Output of a DFT surrogate for real and hypothetical materials

Q: What does ML-r²SCAN shifted to the HSE06 gap give for Fr2Cd(SeO3)2 (R-3m, #166)?
A: The no(589 nm) is 1.90.

Task: estimate the ML-r²SCAN+rVV10 shifted to the HSE06 gap result for Li3YbCl6 (R3, #146).
Answer: no(589 nm) 1.72

Q: What does ML-r²SCAN+rVV10 shifted to the HSE06 gap give for RbNaMg2Sb2 (P4mm, #99)?
A: The no(589 nm) is 3.34.

Task: estimate the ML-r²SCAN shifted to the HSE06 gap result for AuVO4 (I41/amd, #141).
Answer: no(589 nm) 2.37

Q: What does ML-r²SCAN shifted to the HSE06 gap + SOC give for SrBi2SnO6 (R3, #146)?
A: The no(589 nm) is 2.41.

Task: estimate the ML-r²SCAN shifted to the HSE06 gap result for Ac2MnZnP2O2 (P-4m2, #115).
Answer: no(589 nm) 3.27

Task: estimate the ML-r²SCAN+U shifted to the HSE06 gap result for AgMnF4 (I41md).
Answer: no(589 nm) 1.88

Q: What does ML-r²SCAN shifted to the HSE06 gap give for CaCrTeO6 (P312, #149)?
A: The no(589 nm) is 2.16.

Task: estimate the ML-r²SCAN shifted to the HSE06 gap result for NH6PS4 (I-42d, #122).
Answer: no(589 nm) 2.08

Task: estimate the ML-r²SCAN+rVV10 shifted to the HSE06 gap result for ZrSn2Se6 (P3m1, #156).
Answer: no(589 nm) 3.90

Task: estimate the ML-r²SCAN+rVV10 shifted to the HSE06 gap result for Cs2SrZnP2 (P-6m2).
Answer: no(589 nm) 3.16

Q: What does ML-r²SCAN shifted to the HSE06 gap give for AlSb (P42/mnm, #136)?
A: The no(589 nm) is 3.61.